Estimates for ideal, clean interfaces

orthorhombic LaRh(010) on cubic C(100) / surrogate r2SCAN+rVV10 (remark: this method failed a lab check: work of separation) / separation work 3.5 J m⁻²
NiAl(110) on a Nb2O5(100) (B-type pentoxide type) substrate / surrogate r2SCAN+rVV10 (remark: this method failed a lab check: a work of adhesion's change between two substrates) / ideal work of separation (W_sep) 1 J m⁻²
tetragonal CoSn2(110) on cubic ZrN(100) / surrogate r2SCAN+rVV10 / separation work 1.4 J m⁻²
Sb(0001) on a PtSi(011) (MnP type) substrate / surrogate r2SCAN+rVV10 (remark: this method has passed no lab check, and failed one on pairs that react) / ideal work of separation (W_sep) 0.9 J m⁻²